Machine-learning estimates, not calculations

ML-predicted r²SCAN+rVV10 gives Pnma Cr3C2(001) on Pnma PtSi(011) an interface separation energy of 3.44 J/m^2.

ML-predicted r²SCAN+rVV10 predicts that hexagonal LaZn₅ (101̄0)/cubic NaBr (100) (remark: this method failed a lab check: work of separation) has an interface separation energy of 0.61 J/m^2.

ML-predicted r²SCAN+rVV10 predicts that CsCl-type TiTc (100)/rhombohedral Ca₂PI (0001) (remark: this method failed a lab check: work of separation) has an interface separation energy of 0.61 J/m^2.

ML-predicted r²SCAN+rVV10 gives α-Ga (100)/cubic Cs₂TeBr₆ (111) (remark: this method failed a lab check: work of separation) an interface separation energy of 0.3 J/m^2.

ML-predicted r²SCAN+rVV10 gives tetragonal Zr₃Te (100)/body-centered cubic Li (100) an interface separation energy of 1.55 J/m^2.

ML-predicted r²SCAN+rVV10 predicts that hexagonal Ta₂GaC (0001)/tetragonal Ga₂Te₅ (101) (remark: this method failed a lab check: work of separation) has an interface separation energy of 3.02 J/m^2.

ML-predicted r²SCAN+rVV10 predicts that monoclinic YTaO₄ (001)/trigonal GeO₂ (101̄0) has an interface separation energy of 2.72 J/m^2.

ML-predicted r²SCAN+rVV10 gives Pb (001) on top of Nb-terminated NbB₂ (0001) (aluminium diboride type) (remark: this method has passed no lab check, and failed one on pairs that react) a work of interfacial separation per unit area of 2.63 J/m^2.

ML-predicted r²SCAN+rVV10 gives I4/mcm CoSn2(110) on P-3m1 Sc2C(01-11) an interface separation energy of 2.03 J/m^2.

ML-predicted r²SCAN+rVV10 predicts that hexagonal close-packed Os (0001)/trigonal ZrTe₂ (0001) has an interface separation energy of 1.21 J/m^2.

ML-predicted r²SCAN+rVV10 predicts that orthorhombic Sr₃Sn₂O₇ (100)/cubic PbTiO₃ (110) has an interface separation energy of 0.95 J/m^2.

ML-predicted r²SCAN+rVV10 predicts that trigonal PtSe₂ (0001)/cubic YB₆ (111) has an interface separation energy of 0.69 J/m^2.

ML-predicted r²SCAN+rVV10 gives F-43m ScPtSb(110) on Fd-3m Si(110) an interface separation energy of 2.15 J/m^2.

ML-predicted r²SCAN+rVV10 predicts that La (111) on top of CoSi₂ (111) (fluorite type) (remark: this method has passed no lab check, and failed one on pairs that react) has a work of interfacial separation per unit area of 3.49 J/m^2.

ML-predicted r²SCAN+rVV10 predicts that Fm-3m Al(110) on Pm-3m BaSnO3(100) (remark: this method failed a lab check: work of separation) has an interface separation energy of 1.98 J/m^2.

ML-predicted r²SCAN+rVV10 gives cubic MgAg (100)/tetragonal Ta₂Si (112) an interface separation energy of 2.57 J/m^2.

ML-predicted r²SCAN+rVV10 predicts that cubic GaN (110)/monoclinic ZnSiO₃ (110) has an interface separation energy of 1.23 J/m^2.

ML-predicted r²SCAN+rVV10 predicts that hexagonal NbSe₂ (0001)/B1 MgO (100) (remark: this method failed a lab check: work of separation) has an interface separation energy of 0.57 J/m^2.

ML-predicted r²SCAN+rVV10 predicts that P4/nmm Ba2OTe(001) on R-3m NaLuS2(0001) has an interface separation energy of 0.4 J/m^2.

ML-predicted r²SCAN+rVV10 gives cubic TiRu (100)/rhombohedral RbLaS₂ (101̄4) (remark: this method failed a lab check: work of separation) an interface separation energy of 1.65 J/m^2.

ML-predicted r²SCAN+rVV10 predicts that I-42m V3S(110) on Pm-3n Nb3Sn(111) has an interface separation energy of 3.56 J/m^2.

ML-predicted r²SCAN+rVV10 predicts that monoclinic Pt₃Si (101̄)/Cu3Au-type HfIr₃ (100) has an interface separation energy of 4.62 J/m^2.

ML-predicted r²SCAN+rVV10 predicts that Im-3m V(110) on P4/nmm CuMnAs(100) has an interface separation energy of 3.81 J/m^2.

ML-predicted r²SCAN+rVV10 predicts that cubic HfW₂ (110)/cubic HfB₁₂ (100) has an interface separation energy of 5.82 J/m^2.

ML-predicted r²SCAN+rVV10 gives tetragonal Hf₂Si (001)/cubic K₂PtCl₆ (100) (remark: this method failed a lab check: work of separation) an interface separation energy of 2.2 J/m^2.

ML-predicted r²SCAN+rVV10 predicts that cubic RuAl (111)/hexagonal WN (0001) has an interface separation energy of 5.91 J/m^2.

ML-predicted r²SCAN+rVV10 gives cubic RbI (100)/orthorhombic GdAlO₃ (100) an interface separation energy of 0.42 J/m^2.

ML-predicted r²SCAN+rVV10 predicts that C2/m TaSb2(001) on Pnma GeS(001) (remark: this method failed a lab check: work of separation) has an interface separation energy of 1.88 J/m^2.

ML-predicted r²SCAN+rVV10 predicts that monoclinic Ag₂SiS₃ (001)/cubic BaSe (100) has an interface separation energy of 0.74 J/m^2.

ML-predicted r²SCAN+rVV10 predicts that tetragonal NbPd₃ (101)/cubic TiW (100) [bcc (100)] has an interface separation energy of 4.58 J/m^2.

ML-predicted r²SCAN+rVV10 predicts that cubic MgPd (110)/rhombohedral Ni₃C (101̄4) has an interface separation energy of 2.93 J/m^2.

ML-predicted r²SCAN+rVV10 gives Fm-3m Rh(111) on I41/amd YSi2(001) an interface separation energy of 4.37 J/m^2.